{"compound": "Y6Rh2Te3S", "space_group": "C2/m", "method": "ML-r²SCAN", "shear modulus [GPa]": 34.8}
{"compound": "orthorhombic Hf₂ReN₂", "space_group": "Pnma", "method": "ML-r²SCAN", "shear modulus [GPa]": 158}
{"compound": "tetragonal CsMnAs₂", "space_group": "I4/mmm", "method": "ML-r2SCAN+rVV10", "shear modulus [GPa]": 16.8}
{"compound": "monoclinic K₃BAsS₆", "space_group": "P2₁/c", "method": "ML-r2SCAN+rVV10", "shear modulus [GPa]": 7.9}